Predictions of a model fitted to DFT for materials that may not exist

| compound | space group | method | result |
|---|---|---|---|
| (1-12)-oriented BaScNiGeS₄ surface | P1, No. 1 | ML-r²SCAN | ionisation energy 4.34 eV |
| SbON | P2₁/c, No. 14 | ML-r²SCAN | valence-band hole effective mass 1.30 m0 |
| IrSn₂ on Si(110) | - | ML-r²SCAN | interfacial energy per unit area (γ_int) 0.57 J/m^2 |
| (130)-oriented Mg₄In₁₀Ga surface | I4/m, No. 87 | ML-r²SCAN | surface energy 0.52 J/m^2 |